Estimates for ideal, clean interfaces

{"compound": "Bi2Ru2O7(111) [Fd-3m] with a Nb(110) [Im-3m] overlayer", "method": "ML-r2SCAN+rVV10", "work of separation [J m-2]": 4.8}
{"compound": "MoC(10-10) [P-6m2] with a PdAs2(110) [Pa-3] overlayer", "method": "ML-r2SCAN+rVV10", "work of separation [J m-2]": 2.39}
{"compound": "Pm-3m FeRh(100) on Fdd2 Sr3P4(010)", "method": "ML-r2SCAN+rVV10", "remark": "this method failed a lab check: work of separation", "work of separation [J m-2]": 2.33}
{"compound": "Co2MnGa(110) [Fm-3m] with a TaN(11-20) [P-6m2] overlayer", "method": "ML-r2SCAN+rVV10", "work of separation [J m-2]": 3.75}
{"compound": "CaWO4(001) [I41/a] with an AuZn(110) [Pm-3m] overlayer", "method": "ML-r2SCAN+rVV10", "remark": "this method failed a lab check: work of separation", "work of separation [J m-2]": 0.56}
{"compound": "Ca(111) [Fm-3m] with a Li(111) [Im-3m] overlayer", "method": "ML-r2SCAN+rVV10", "work of separation [J m-2]": 0.91}
{"compound": "TmIn3(110) [Pm-3m] with a Ta(110) [Im-3m] overlayer", "method": "ML-r2SCAN+rVV10", "work of separation [J m-2]": 2.94}
{"compound": "P21/c TaON(100) on I-42d CuBS2(101)", "method": "ML-r2SCAN+rVV10", "work of separation [J m-2]": 0.77}
{"compound": "CaZn2P2(0001) [P-3m1] with a TaAs(103) [I41md] overlayer", "method": "ML-r2SCAN+rVV10", "remark": "this method failed a lab check: work of separation", "work of separation [J m-2]": 0.88}
{"compound": "La4Ti3O12(10-14) [R-3] with a ZrW2(100) [Fd-3m] overlayer", "method": "ML-r2SCAN+rVV10", "remark": "this method failed a lab check: work of separation", "work of separation [J m-2]": 2.13}
{"compound": "Nb5Si3(110) [I4/mcm] with a V6C5(0001) [P3112] overlayer", "method": "ML-r2SCAN+rVV10", "work of separation [J m-2]": 5.25}
{"compound": "AlB2(10-12) [P6/mmm] with a LaSe(100) [Fm-3m] overlayer", "method": "ML-r2SCAN+rVV10", "work of separation [J m-2]": 1.99}
{"compound": "I41/amd Mo2N(001) on R-3c NaNO3(11-20)", "method": "ML-r2SCAN+rVV10", "remark": "this method failed a lab check: work of separation", "work of separation [J m-2]": 1.18}
{"compound": "HfTe2(0001) [P-3m1] with a Ta2GaC(0001) [P63/mmc] overlayer", "method": "ML-r2SCAN+rVV10", "work of separation [J m-2]": 1.45}
{"compound": "Fe2O3(10-11) [R-3c] with a MgAu(110) [Pm-3m] overlayer", "method": "ML-r2SCAN+rVV10", "remark": "this method failed a lab check: work of separation", "work of separation [J m-2]": 2.23}
{"compound": "HfSi(210) [Pnma] with a Pd7Se4(010) [P21212] overlayer", "method": "ML-r2SCAN+rVV10", "work of separation [J m-2]": 2.64}